| compound | symmetry | functional | result |
|---|---|---|---|
| As₂Se₃S₆F₄ | P-3m1, trigonal | ML-r²SCAN and r²SCAN+rVV10 | ε∞ 5.0 |
| Cs₂SnAs₂ | Ibam, orthorhombic | ML-HSEsol | ε∞ 5.7 |
| Li4PaGeSe5S | P21 | ML-DFT-r2SCAN | ion-clamped dielectric constant (r²SCAN) 5.6 |
| KNaS | Pnma | ML-DFT-HSE06 | ε∞ 3.3 |
| MnCr₈Co₂NiS₁₆ | P2₁2₁2₁, orthorhombic | ML-DFT-r2SCAN | ion-clamped dielectric constant (r²SCAN) 11 |
| LiAgPb₂Cl₆ | Pa-3, cubic | ML-DFT-r2SCAN | ion-clamped dielectric constant (r²SCAN) 4.2 |
| cryolite-type K₃ErF₆ | P2₁/c, monoclinic | ML-DFT-r2SCAN | ion-clamped dielectric constant (r²SCAN) 1.9 |
| InTlCl₄ | P2₁/c, monoclinic | ML-DFT-r2SCAN | ion-clamped dielectric constant (r²SCAN) 3.4 |
| Rb3Y3Se4S2 | Cmcm | ML-DFT-HSE06 | ε∞ 4.7 |
| YCu₂(SeO₄)₄ | C2/m, monoclinic | ML-r²SCAN and HSE06 | ε∞ 3.1 |
| Ge(CN₂)₂ | Pn-3m, cubic | ML-DFT-r2SCAN | ion-clamped dielectric constant (r²SCAN) 2.8 |
| TcTe₂ | P6₃/mmc, hexagonal | ML-HSE06, on the structure from r²SCAN+rVV10 | high-frequency dielectric constant (HSE06) 16 |